Estimates for ideal, clean interfaces

P6₃/mmc WB₂(0001)/I4₁/a BaAu₂O₄(110) interface by ML-estimated r2SCAN+rVV10 (remark: this method failed a lab check: work of separation) => work of separation (WoS) 3.94 J m-2
F-43m BeS(110) on Fd-3m ZnGa2O4(110) by ML-estimated r2SCAN+rVV10 => work of separation (WoS) 1.4 J m-2